Learned estimates of DFT results for possibly hypothetical materials (not first-principles results).

compound	symmetry	case	functional	remark	result
Ni₃Mg₂O₈	C2/m, no. 12	Ru_Ni center	an ML model of the study of a defect (r²SCAN, against HSE06's band edges)	further charges may be stable	E_f(defect) at EF = (EV + EC)/2 for the most favorable chemical potentials 0.23 eV
BiAlO3	R3c	interstitial Ru	an ML model of the study of a defect (r²SCAN, against HSE06's band edges)	further charges may be stable	E_f(defect) at EF = (EV + EC)/2 for the most favorable chemical potentials 5.11 eV
monoclinic C8H8Ag2N6O7S	Cc	antisite silver on the nitrogen sublattice, in the growth that favours it most	ML-r²SCAN+rVV10 with HSE06 band edges	further charges may be stable	energy of defect formation with the Fermi level at the gap centre 2.22 eV
HfSrN₂	R3̄m, no. 166	Mn_Hf center, under the most favorable growth conditions for the defect	ML-r²SCAN with HSE06 band edges	further charges may be stable	energy of defect formation with the Fermi level at the gap centre 1.95 eV
bismuth selenide	R3̄m, no. 166	N_Se center, under the most favorable growth conditions for the defect	ML-r²SCAN+rVV10 with HSE06 band edges	further charges may be stable	energy of defect formation with the Fermi level at the gap centre 3.12 eV
LaCuMgSe3	P21/m	Cu vacancy, in the growth that favours it most	ML-r²SCAN with HSE06 band edges	further charges may be stable	energy of defect formation with the Fermi level at the gap centre 0.05 eV
CdZnTe2	R3m	Bi on Cd's site, in the growth that favours it most	ML-r²SCAN+rVV10 with HSE06 band edges	further charges may be stable	energy of defect formation with the Fermi level at the gap centre 1.00 eV
MgGeO3	Pbca	Al on Mg's site, in the growth that favours it most	ML-r²SCAN with HSE06 band edges	further charges may be stable	energy of defect formation with the Fermi level at the gap centre -0.56 eV